ZrPd$_{3}$ (Pm$\bar{3}$m) / ML-r2SCAN / reflectivity at 650 nm 58.8 %
Ta$_{2}$NbRe$_{5}$ (I4/mmm) / ML-r2SCAN / reflectivity at 650 nm 57.6 %